Estimates for ideal, clean interfaces

Task: estimate the ML-estimated r2SCAN+rVV10 result for bcc W(110)/tetragonal Th2N2Te(102) (remark: this method failed a lab check: work of separation).
Answer: W_sep 1.65 J/m²

Q: What does ML-estimated r2SCAN+rVV10 give for cubic LaMg2(100)/cubic Ir(100)?
A: The W_sep is 4.38 J/m².

Task: estimate the ML-estimated r2SCAN+rVV10 result for hexagonal Ta3AlC2(0001)/cubic TaIr3(111).
Answer: W_sep 5.84 J/m²

Q: What does ML-estimated r2SCAN+rVV10 give for P21/m TaS3(10-1) on I4/mmm ZrH2(112)?
A: The W_sep is 2.16 J/m².

Task: estimate the ML-estimated r2SCAN+rVV10 result for Fd-3m YPt2(110) on P-31m Ta2N(10-10).
Answer: W_sep 3.52 J/m²

Task: estimate the ML-estimated r2SCAN+rVV10 result for cubic Li3Sb(110)/cubic AlP(110).
Answer: W_sep 0.92 J/m²

Task: estimate the ML-estimated r2SCAN+rVV10 result for cubic BAs(110)/cubic Na2Se(110).
Answer: W_sep 0.61 J/m²

Task: estimate the ML-estimated r2SCAN+rVV10 result for hexagonal TaSi2(0001)/cubic PbS(100) (remark: this method failed a lab check: work of separation).
Answer: W_sep 1.48 J/m²

Q: What does ML-estimated r2SCAN+rVV10 give for P-62m Pd2Ge(10-10) on P4/mmm TaRu(101)?
A: The W_sep is 3.86 J/m².

Task: estimate the ML-estimated r2SCAN+rVV10 result for P4/mmm NbRu(101) on Pm-3m MgAg(100).
Answer: W_sep 2.66 J/m²

Task: estimate the ML-estimated r2SCAN+rVV10 result for rhombohedral KLuS2(10-14)/rhombohedral RbDyO2(10-14).
Answer: W_sep 0.71 J/m²

Task: estimate the ML-estimated r2SCAN+rVV10 result for Au(111)/YPO4(100) (remark: this method failed a lab check: a work of adhesion's change between two substrates).
Answer: W_sep 0.62 J/m²

Task: estimate the ML-estimated r2SCAN+rVV10 result for Pnma Cr3C2(001) on P42/mnm V8N(110).
Answer: W_sep 5.16 J/m²

Q: What does ML-estimated r2SCAN+rVV10 give for CsCl-type LiTl(100)/trigonal AlPO4(0001) (remark: this method failed a lab check: work of separation)?
A: The W_sep is 1.84 J/m².

Q: What does ML-estimated r2SCAN+rVV10 give for AgMg(110) on TaN(001) (rock salt structure) (remark: this method has passed no lab check, and failed one on pairs that react)?
A: The W_sep is 1.56 J/m².

Task: estimate the ML-estimated r2SCAN+rVV10 result for F-43m GaN(110) on Fm-3m PbSe(100).
Answer: W_sep 0.7 J/m²

Task: estimate the ML-estimated r2SCAN+rVV10 result for hexagonal TaB2(0001)/PuBr3-type DyCl3(001) (remark: this method failed a lab check: work of separation).
Answer: W_sep 1.08 J/m²

Q: What does ML-estimated r2SCAN+rVV10 give for Ce(111)/W5Si3(101) (remark: this method has passed no lab check, and failed one on pairs that react)?
A: The W_sep is 3.39 J/m².

Q: What does ML-estimated r2SCAN+rVV10 give for orthorhombic CuTe(001)/orthorhombic La2TiO5(001) (remark: this method failed a lab check: work of separation)?
A: The W_sep is 0.36 J/m².

Q: What does ML-estimated r2SCAN+rVV10 give for tetragonal CrO2(110)/orthorhombic Nb2C(201)?
A: The W_sep is 3.53 J/m².

Task: estimate the ML-estimated r2SCAN+rVV10 result for fcc Al(111)/cubic TbHg(111).
Answer: W_sep 2.1 J/m²

Task: estimate the ML-estimated r2SCAN+rVV10 result for paraelectric BaAl2O4(0001)/tetragonal Cs2HgO2(001).
Answer: W_sep 1.12 J/m²

Task: estimate the ML-estimated r2SCAN+rVV10 result for Al(111)/Nb2C(0001) (remark: this method has passed no lab check, and failed one on pairs that react).
Answer: W_sep 3.94 J/m²

Q: What does ML-estimated r2SCAN+rVV10 give for hexagonal YGa2(0001)/hexagonal HfB2(11-20)?
A: The W_sep is 3.04 J/m².